Estimated by a model fitted to DFT

- crystalline InGaZnO4, with Ga and Zn ordered in rows, Li on Zn's site next to Sc on Ga's site: ML-HSE06 (remark: shallow levels aren't counted) ε(0/-1) − E_V 0.57 eV
- bulk 2H-MoS2, Nb on the Mo site beside F in place of one S atom: surrogate HSE06 complex binding energy with E_F at mid-gap 0.63 eV
- wurtzite ZnO, N on interstitial sites in charge state -1: surrogate r2SCAN energy barrier for diffusion (excluding formation) 1.35 eV
- alpha-Al2O3, Sn substituting for Al in the first coordination shell of Y substituting for Al: ML-estimated HSE06 binding energy (positive if they attract) (Sn_Al(-1) + Y_Al(0) → Sn_Al–Y_Al(-1)) 0.31 eV